A fitted model's guesses for possibly hypothetical materials (not first-principles results):

ML-r2SCAN+rVV10 predicts that TaIrTe4 (2L) (remark: this method failed a lab check) has a work of separation of 0.353 J/m².
ML-r2SCAN+rVV10 predicts that Ba3CaSnBr4 in Pnna has a hole mass of 1.02 m_e.
ML-r2SCAN with HSE06 band edges gives a vacant barium site (VBa) in BaMg2O3 in Immm (in the growth regime where the defect forms most readily) (remark: further charges may be stable) a formation energy with Fermi level in mid gap of 0.51 eV.
ML-DFT (PBEsol) gives CdErPd4 in F-43m an energy of formation of -0.61 eV/atom.
ML-hybrid DFT (HSE06) predicts that a niobium substitutional on yttrium (NbY) in Y4Hf3O12 in P-1 (remark: further charges may be stable) has a transition level above valence band (+1/0) of 4.26 eV.
ML-DFT (r2SCAN) gives a dilute In dopant in As in I41/amd a heat of solution from its element of 0.02 eV.
ML-r2SCAN+rVV10 predicts that C6H16I2N2Pt in C2/c has an estimated band gap of 2.46 eV.
ML-r2SCAN+U predicts that Zn10CoFe4Mo5O30 in P-1 has an estimated band gap of 0.94 eV.
ML-BEEF-vdW, on RPBE's structures gives the AlRh2O6 (110) surface in P42/mnm an adsorption energy of CO by BEEF-vdW of -1.39 eV.
ML-DFT (r2SCAN) predicts that Mg3ZrIr4 in I4/mmm has an estimated band gap of 0.00 eV.
ML-r2SCAN+rVV10 predicts that C8H18ClLiB2O4 in Fdd2 has a mean electron mass of 2.76 m_e.
ML-r2SCAN+rVV10 with HSE06 band edges predicts that I41/amd YSi2(001) on Pmna PdP2O6(210) (remark: this method failed a lab check) has an electron barrier of 2.41 eV.
ML-r2SCAN+rVV10 gives Ta5N6(0001)/BeO(0001)A (remark: this method failed a lab check) a work of separation of 2.21 J/m².
ML-r2SCAN+rVV10 predicts that glassy Si–Sb–Se (36 at.% Si, 32 at.% Sb and 32 at.% Se) (remark: a learned potential made the glass) has a density of 4.30 g/cm³.
ML-r2SCAN+U gives NaMnFeF6 in P321 an energy of formation of -2.85 eV/atom.
ML-r2SCAN+rVV10 with HSE06 band edges predicts that a film of Mo(110) on YVO4(110) (zircon structure) has an electron barrier of 0.36 eV.
ML-r2SCAN+rVV10 predicts that the (210) surface of (BrO)(AsF4) in Pnma has a surface energy of 0.19 J/m2.
ML-DFT (r2SCAN) gives Sr4CaSi2 in P21/m a shear modulus of 15.5 GPa.
ML-DFT (r2SCAN) predicts that Zr2Ni9Ge in P4/mmm has an estimated band gap of 0.00 eV.
ML-r2SCAN+rVV10 predicts that ordered Hg0.5Cd0.5O in Pmn21 (temp. 300 K) has an isotopically pure lattice thermal conductivity of 3.07 W/(m K).
ML-r2SCAN with HSE06 band edges predicts that a vacant yttrium site (VY) in Y4Si3S12 in P21/c (remark: further charges may be stable) has a transition level above valence band (+1/0) of 0.91 eV.
ML-r2SCAN+rVV10 gives Zn2O3 in R-3 (temp. 300 K) an isotopically pure lattice thermal conductivity of 5.8 W/(m K).
ML-DFT (r2SCAN) predicts that the Ti4CoC2 (114) surface in I4/mmm has a work function of 3.84 eV.
ML-r2SCAN, quasi-harmonic to first order gives YPd3Se4 in Pm-3n a mean linear thermal expansion at 300 K by r2SCAN of 9.0 10⁻⁶/K.